Note: every value here is a machine-learned estimate of the named method's result; none was calculated or measured. Some random noise has been added.

The ML-r2SCAN value of the relaxed adhesion energy (work per area to split the interface, minimized over which surface keeps the impurity) for the interface between Fe(110) and BaO-ended BaTiO3(001) (cubic perovskite structure) containing Ti at a dose of 9.5e14 cm^-2 (remark: not checked against measurements) is 1.1 J/m².
The ML-r2SCAN data give the relaxed work of separation (impurity left on the energetically preferred surface) for Ir(111) on RuB2(110) (ruthenium diboride structure) with B at a coverage of 0.18 ML between them (remark: not checked against measurements) as 3.4 J/m².
Checked the ML-r2SCAN impurity-modified work of separation for Ag(111) in contact with ZrO2-ended BaZrO3(001) (cubic perovskite structure) across an interface containing 1/4 ML of N (remark: not checked against measurements) and got 0.1 J/m².
The ML-r2SCAN+rVV10 functional places the relaxed work of separation for the Fe(110)/La-ended La2SiO5(010) (X1 oxyorthosilicate structure) interface with H at 6.5 atoms per nm² (remark: this method failed a lab check: a work of adhesion's change between two substrates) at 1.03 J/m².
ML-r2SCAN relaxed work of adhesion for CuPd(110) in contact with Mo2N(001) (anti-anatase structure) across an interface containing an amount of Al equivalent to 2/3 ML (remark: not checked against measurements): about 3.1 J/m².
In ML-r2SCAN+rVV10, the relaxed separation work associated with the Sn(100)/ZrN(001) (rock salt structure) boundary decorated with a sheet density of 1.1e15 S atoms per cm² (remark: this method has passed no lab check, and failed one on pairs that react) is 0.60 J/m2.
Turning to the TiN(001)/NiGe(210) (MnP structure) junction incorporating 1.2e15 atoms/cm² of Ti (remark: not checked against measurements), the ML-r2SCAN relaxed work of separation amounts to 2.3 J/m2.
The relaxed interfacial work of separation for the interface between Cu(001) and V-ended V2AlC(0001) (211 MAX structure) containing 3.0e14 O atoms per square centimetre (remark: not checked against measurements), according to ML-r2SCAN, is about 2.8 J/m².
